Surrogate-model predictions

Pm-3m HfIr3(110) on Fm-3m Cu(111); ML-r2SCAN+rVV10; work of separation per unit area 3.94 J/m2
ZrGe2(010)/Pd2B(110); ML-r2SCAN+rVV10; work of separation per unit area 2.43 J/m2
P6/mmm HfB2(10-11) on Fm-3m Ag(110); ML-r2SCAN+rVV10; work of separation per unit area 2.29 J/m2
CoSn(0001)/body-centered cubic W(100); ML-r2SCAN+rVV10; work of separation per unit area 5.21 J/m2
Mg(10-11)/ErSb(100); ML-r2SCAN+rVV10; work of separation per unit area 1.16 J/m2
Ti2GaN(0001)/HoS(100); ML-r2SCAN+rVV10; work of separation per unit area 2.29 J/m2
V(110)/KCl(100); ML-r2SCAN+rVV10 (remark: this method failed a lab check: work of separation); work of separation per unit area 0.4 J/m2
WC(11-20)/RuB2(100); ML-r2SCAN+rVV10; work of separation per unit area 4.07 J/m2
rock-salt NbN(100)/Ag3PS4(100); ML-r2SCAN+rVV10 (remark: this method failed a lab check: work of separation); work of separation per unit area 1 J/m2
P63/mmc Mg(10-11) on Fm-3m PaN(111); ML-r2SCAN+rVV10; work of separation per unit area 2.14 J/m2
PtTe(0001)/Bi2O2S(021); ML-r2SCAN+rVV10 (remark: this method failed a lab check: work of separation); work of separation per unit area 0.39 J/m2
F-43m GaAs(110) on I-42d ZnGeAs2(110); ML-r2SCAN+rVV10; work of separation per unit area 1.67 J/m2
CuPd(110)/Ti-terminated Ti5Si3(0001) interface; ML-r2SCAN+rVV10 (remark: this method has passed no lab check, and failed one on pairs that react); interface separation energy 3.97 J/m2
Cr5B3(112)/YCuS2(100); ML-r2SCAN+rVV10 (remark: this method failed a lab check: work of separation); work of separation per unit area 2.5 J/m2
Cr2AlC(0001)/Fe3Al(111); ML-r2SCAN+rVV10; work of separation per unit area 4.88 J/m2
Cu(111)/BaSnF6(01-12); ML-r2SCAN+rVV10 (remark: this method failed a lab check: work of separation); work of separation per unit area 0.44 J/m2
ThNiSn(110)/BaH2(011); ML-r2SCAN+rVV10; work of separation per unit area 1.67 J/m2
Co2AlSi2(11-20)/LaTe(100); ML-r2SCAN+rVV10; work of separation per unit area 1.66 J/m2
Pt(100)/Cu3NbSe4(100); ML-r2SCAN+rVV10 (remark: this method failed a lab check: work of separation); work of separation per unit area 1.79 J/m2
Be(0001)/YB6(111) interface; ML-r2SCAN+rVV10 (remark: this method has passed no lab check, and failed one on pairs that react); interface separation energy 2.44 J/m2
NbGa3(101)/TiAl(101); ML-r2SCAN+rVV10; work of separation per unit area 3.27 J/m2
I4/mmm SrGa4(103) on I-42d CuPN2(101); ML-r2SCAN+rVV10 (remark: this method failed a lab check: work of separation); work of separation per unit area 2.24 J/m2
PtGe(001)/Na(110); ML-r2SCAN+rVV10; work of separation per unit area 1.54 J/m2
TbHg(110)/CuAl(10-1); ML-r2SCAN+rVV10; work of separation per unit area 2.27 J/m2